Estimates for ideal, clean interfaces

When an orthorhombic NiSi (001)/tetragonal CoSn$_2$ (101) junction is calculated with surrogate r2SCAN+rVV10, the work of separation W$_{sep}$ is 2.02 J m-2.
When a cubic BaS (100)/orthorhombic YF$_3$ (010) junction is calculated with surrogate r2SCAN+rVV10, the work of separation W$_{sep}$ is 0.38 J m-2.
We ran surrogate r2SCAN+rVV10 on a trigonal NiTe$_2$ (0001)/tetragonal ZrH$_2$ (101) junction and found that its work of separation W$_{sep}$ is 1.23 J m-2.
We ran surrogate r2SCAN+rVV10 on an orthorhombic OsAs$_2$ (010)/monoclinic Al$_2$O$_3$ (100) junction and found that its work of separation W$_{sep}$ is 0.47 J m-2.
We ran surrogate r2SCAN+rVV10 on P63/mmc V2AlC(0001) on P4/mmm NbIr(110) and found that its work of separation W$_{sep}$ is 5.6 J m-2.
When a TiSi$_2$ (111) [Fddd]/monoclinic LuNbO$_4$ (110) junction is calculated with surrogate r2SCAN+rVV10 (remark: this method failed a lab check: work of separation), the work of separation W$_{sep}$ is 0.9 J m-2.
We ran surrogate r2SCAN+rVV10 on P4/mmm FePt(101) on P63/mmc MnTe(0001) (remark: this method failed a lab check: work of separation) and found that its work of separation W$_{sep}$ is 1.32 J m-2.
When Nb (110) deposited on NbN (110) is calculated with surrogate r2SCAN+rVV10 (remark: this method has passed no lab check, and failed one on pairs that react), the work of separation W$_{sep}$ is 4.13 J m-2.
When an orthorhombic Co$_2$Si (101)/orthorhombic BaZnOS (110) junction is calculated with surrogate r2SCAN+rVV10 (remark: this method failed a lab check: work of separation), the work of separation W$_{sep}$ is 1.95 J m-2.
We ran surrogate r2SCAN+rVV10 on a NaCl-type ThGe (100)/cubic BaTe (100) junction (remark: this method failed a lab check: work of separation) and found that its work of separation W$_{sep}$ is 0.59 J m-2.
When a tetragonal Ga$_2$Te$_5$ (121)/tetragonal Tb$_2$O$_2$Te (103) junction is calculated with surrogate r2SCAN+rVV10, the work of separation W$_{sep}$ is 0.65 J m-2.
When C2/m CoGe(110) on P21/c Pd7Se2(001) is calculated with surrogate r2SCAN+rVV10, the work of separation W$_{sep}$ is 2.87 J m-2.
We ran surrogate r2SCAN+rVV10 on a hexagonal PtSn (10-10)/tetragonal LaOCl (001) junction (remark: this method failed a lab check: work of separation) and found that its work of separation W$_{sep}$ is 0.28 J m-2.
When a L10 NbIr (101)/4H SiC (11-20) junction is calculated with surrogate r2SCAN+rVV10 (remark: this method failed a lab check: work of separation), the work of separation W$_{sep}$ is 4.02 J m-2.
We ran surrogate r2SCAN+rVV10 on TiAl (101) deposited on LiCl (001) (remark: this method failed a lab check: a work of adhesion's change between two substrates) and found that its work of separation W$_{sep}$ is 0.37 J m-2.
We ran surrogate r2SCAN+rVV10 on Ni(111) on Ni2Si(100) (Co2Si structure) (remark: this method has passed no lab check, and failed one on pairs that react) and found that its work of separation W$_{sep}$ is 3.96 J m-2.